# Learned estimates of DFT results for possibly hypothetical materials

Calculations on Ge3CO4 in Cmcm (temperature: 300) with ML-DFT-r2SCAN yield a κL (avg., isotopically pure, 300 K, r2SCAN-BTE) of 10 W m⁻¹ K⁻¹.

With ML-DFT-r2SCAN, we obtain for SrFe4V2O12 in R3m a κL (avg., isotopically pure, 300 K, r2SCAN-BTE) of 2.1 W m⁻¹ K⁻¹.

Calculations on terbium scandate (TbScO3) in Pnma (for T = 300 K) with ML-DFT-r2SCAN yield an isotopically pure lattice thermal conductivity of 4 W m⁻¹ K⁻¹.

With ML-r2SCAN+rVV10, we obtain for potassium copper trichloride (KCuCl3) in P21/c (for T = 300 K) an isotopically pure lattice thermal conductivity of 0.7 W m⁻¹ K⁻¹.

With ML-DFT-r2SCAN, we obtain for La2HfO5 in Cmcm a κL (avg., isotopically pure, 300 K, r2SCAN-BTE) of 6 W m⁻¹ K⁻¹.

With ML-DFT-r2SCAN, we obtain for C30H44P2PtS2 in P-1 (for T = 300 K) an isotopically pure lattice thermal conductivity of 1.2 W m⁻¹ K⁻¹.

With ML-DFT-r2SCAN, we obtain for Mg14CdCuO16 in Pmmm (for T = 300 K) an isotopically pure lattice thermal conductivity of 17 W m⁻¹ K⁻¹.

With ML-r2SCAN+rVV10, we obtain for ZrSnGeSe3N2 in Pmc21 a κL (avg., isotopically pure, 300 K, r2SCAN-BTE) of 8 W m⁻¹ K⁻¹.

Calculations on MgBeTe2 in R3m (for T = 300 K) with ML-r2SCAN+rVV10 yield an isotopically pure lattice thermal conductivity of 19 W m⁻¹ K⁻¹.

Calculations on SmYMnCuO6 in P-1 (at 300 K) with ML-r2SCAN+U yield an isotopically pure lattice thermal conductivity of 5 W m⁻¹ K⁻¹.

Calculations on Ag2HgGeSe3S in Pmn21 with ML-DFT-r2SCAN yield a κL (avg., isotopically pure, 300 K, r2SCAN-BTE) of 0.3 W m⁻¹ K⁻¹.

With ML-DFT-r2SCAN, we obtain for Al2In4Mo3O18 in Cm a κL (avg., isotopically pure, 300 K, r2SCAN-BTE) of 3.1 W m⁻¹ K⁻¹.

Calculations on SrLi7Zr5N9 in Cm (temperature: 300) with ML-DFT-r2SCAN yield a κL (avg., isotopically pure, 300 K, r2SCAN-BTE) of 7 W m⁻¹ K⁻¹.

With ML-DFT-r2SCAN, we obtain for BeCd3Sn2Sb8 in P-1 (for T = 300 K) an isotopically pure lattice thermal conductivity of 2.0 W m⁻¹ K⁻¹.

Calculations on BaSrAs2P2O12 in P63/mcm (at 300 K) with ML-DFT-r2SCAN yield an isotopically pure lattice thermal conductivity of 8 W m⁻¹ K⁻¹.

Calculations on Ba3Ta2O5N2 in Cmc21 (for T = 300 K) with ML-DFT-r2SCAN yield an isotopically pure lattice thermal conductivity of 4 W m⁻¹ K⁻¹.